Every entry in this file is a machine-learned estimate of what the listed functional would return, not a calculated or measured result. Some random noise has been added.

According to ML-estimated HSE06, the neutral-interstitial binding energy for the vacancy-dopant cluster P2V in silicon after capturing one Ta atom in an interstitial position equals 2.8 eV.
With exchange and correlation described by ML-estimated HSE06, the binding energy (separated minus paired, all defects neutral) for Ta on the Si sublattice and interstitial Cr on neighbouring sites in Si is 1.7 eV.
The value we adopt for the ML-estimated HSE06 attachment energy (one extra neutral interstitial joining a neutral cluster, positive if bound) of silicon containing interstitial Na attached to the vacancy-dopant cluster In2V is about 1.6 eV.
Our ML-estimated HSE06 estimate of the neutral binding energy (referenced to the two isolated neutral defects, positive if pairing is favoured) for the 1NN complex of substitutional Al on the Ge site with one Co atom in place of a host Ge atom in Ge is 0.14 eV.
With the ML-estimated HSE06 functional, the stepwise interstitial binding energy for the C interstitial added to a vacant site bordered by four Be in substitutional positions in silicon (remark: all defects neutral) works out to 2.2 eV.
Entry for the dopant-decorated vacancy ZnBe3V in germanium: ML-estimated HSE06 total neutral-cluster binding energy = 2.63 eV.
Within ML-estimated HSE06, the trapping energy (energy released when the neutral cluster binds one more neutral interstitial) for the defect in germanium made by adding an interstitial Zr atom to the vacancy-centred Sb2V cluster comes to 2.3 eV.
Estimated interstitial binding energy (relative to the existing neutral cluster and a distant neutral interstitial, positive if bound) for the vacancy-dopant cluster InV in Si (Fd-3m) after capturing a single Mo interstitial (ML-estimated HSE06): 2.54 eV.
